Surrogate-model predictions for known or invented materials:

With ML-r²SCAN+rVV10 with HSE06 band edges, we obtain for Sr2ZnN2(001) [I4/mmm]/AlInAs2(001) [P-4m2] [zincblende (100)] a valence band lineup (film measured from the substrate) of 0.00 eV.
Calculations on silicon nitride (10-10) [P31c]/tin dioxide (110) [P4_2/mnm] with ML-r²SCAN+rVV10 with HSE06 band edges yield a valence band lineup (film measured from the substrate) of 1.72 eV.
Calculations on Fm-3m SrS(100) on Pm-3m Ca3PN(100) with ML-r²SCAN+rVV10 with HSE06 band edges yield a valence band lineup (film measured from the substrate) of -2.68 eV.
With ML-r²SCAN+rVV10 with HSE06 band edges, we obtain for boron nitride (110) [F-43m]/cadmium chloride (0001) [R-3m] a valence band lineup (film measured from the substrate) of 1.05 eV.
With ML-r²SCAN+rVV10 with HSE06 band edges, we obtain for distrontium germanide (100) [Pnma]/sodium lutetium sulfide (10-14) [R-3m] a valence band lineup (film measured from the substrate) of 2.62 eV.
With ML-r²SCAN+rVV10 with HSE06 band edges, we obtain for cesium bromide (110) [Pm-3m]/ScAlN2(100) [Pmc2_1] [wurtzite (11-20)] a valence band lineup (film measured from the substrate) of -2.23 eV.
With ML-r²SCAN+rVV10 with HSE06 band edges, we obtain for SiGe(110) [F-43m]/Y2MoO6(110) [C2/c] a valence band lineup (film measured from the substrate) of 2.77 eV.
Calculations on MgSe2(100) [Pa-3]/InGaAs2(100) [P-4m2] [zincblende (110)] with ML-r²SCAN+rVV10 with HSE06 band edges yield a valence band lineup (film measured from the substrate) of -0.79 eV.